Output of a DFT surrogate for materials that may not exist (not simulated directly).

With ML-r2SCAN, we obtain for RhZn₃Ge in C2/m, monoclinic a smallest principal value of unscreened ħω_p of 3.48 eV.
With ML-r2SCAN, we obtain for ZnRh₉V₂ in P4/mmm, tetragonal a smallest principal value of unscreened ħω_p of 4.02 eV.
Calculations on Rh₅RuLa₆ in Cmmm, orthorhombic with ML-r2SCAN yield a smallest principal value of unscreened ħω_p of 3.17 eV.
Calculations on La₆Sb₂SiSe₃ in C2/m, monoclinic with ML-r2SCAN+rVV10 yield a smallest principal value of unscreened ħω_p of 3.22 eV.